Estimates, from a fitted model

For each compound: ML-estimated maximum zone-centre phonon frequency [cm⁻¹]; ML-estimated formation enthalpy [eV/atom]; ML-estimated modulus of elasticity [GPa]; ML-estimated microhardness [GPa]
Ga4In11(AsCl4)4: 330, -0.94, 28.9, 1.30
Fe$_{10}$Si$_{8}$O$_{3}$ (P6/mmm, #191): 520, -0.63, 236, 10.6
Ga$_{0.95}$Al$_{0.05}$P: 410, -0.53, 134, 8.7
NaV$_{6}$O$_{13}$: 960, -2.48, 103, 8.4
Y3In4As3O18: 910, -2.39, 137, 6.9
CaReH9: 2100, -0.20, 50, 1.94
NaGe3ZnO8: 930, -1.99, 85, 6.3
Na$_{2}$LiSc$_{0.98}$Cr$_{0.02}$F$_{6}$: 570, -3.56, 71, 2.52